Estimates, from a fitted model

# ML-estimated linear thermal expansivity [10⁻⁶/K]; ML-estimated volume per atom [Å³/atom]; ML-estimated modulus of compression [gigapascals]; ML-estimated thermal conductivity [W/(m K)]
Ni0.42Zn0.58O: 12.1, 9.70, 180, 7.1
Sr4AgBO6: 12.0, 15.12, 88, 1.46
Nd5Mn3Se16: 14.4, 24.0, 60, 1.24
Mg2YRh2C: 10.7, 16.35, 116, 18.5
CuP5S8: 16.2, 21.9, 20.9, 2.44
RuPd13: 12.0, 14.72, 194, 44.9
SrAl2Ge2O8: 5.3, 14.34, 79, 2.69
LaNdZn5: 15.6, 20.8, 65, 13.8